Estimates, from a fitted model

ML-estimated highest phonon frequency [cm⁻¹]
K₁.₉Na₀.₁La₂Ti₃O₁₀ | 863
Cc NdAs3O9 | 979
Au₂F₂GeO₃ | 816
Cd₂CsDyS₄ | 319
O₅Y₂ | 938
Sr3Nb2PdO9 | 831
Ba5V3BrO12 | 913
Sr3P6N8S6 | 1067
SeN12 | 2280
AgGe₂KN₂ | 777